{"formula": "cubic In7AlP8", "sg": "F-43m", "case": "300 K", "xc": "ML-r2SCAN", "isotopically pure lattice thermal conductivity [W/(m·K)]": 37}
{"formula": "Fm-3m HfC(100) on Pnma YF3(010)", "xc": "ML-r²SCAN+rVV10", "remark": "this method failed a lab check", "W_sep [J m-2]": 0.62}
{"formula": "Cs6Ce6AgCl32", "sg": "C2/m", "xc": "ML-r²SCAN+rVV10", "effective mass of a hole (m*_h) [m_e]": 13.9}
{"formula": "SrZn2O3", "sg": "R-3m", "xc": "ML-PBEsol", "B_0 [GPa]": 126}
{"formula": "In0.4375Ga0.5625As0.375Sb0.625/Ge on Si0.75Ge0.25(001)", "xc": "ML-HSE06 + SOC", "remark": "this method failed a lab check", "conduction band offset E_c(Ge) − E_c(In0.4375Ga0.5625As0.375Sb0.625) [eV]": 0.21}
{"formula": "monoclinic Zr7HfPd8BAs7", "sg": "Pm", "xc": "ML-PBEsol", "B_0 [GPa]": 158}
{"formula": "triclinic NaBi3MoP2O11", "sg": "P1", "xc": "ML-r2SCAN", "average electron effective mass [m_e]": 2.10}
{"formula": "Pm-3m ZrRu(110) on P-1 CaGe2O5(100)", "xc": "ML-r²SCAN+rVV10", "remark": "this method failed a lab check", "W_sep [J m-2]": 2.96}